Machine-learning estimates, not calculations

Task: estimate the ML-r2SCAN+rVV10 result for the Ru2Si(010)/bismuth diselenide (100) interface (remark: this method failed a lab check: work of separation).
Answer: W_sep 2.27 J/m²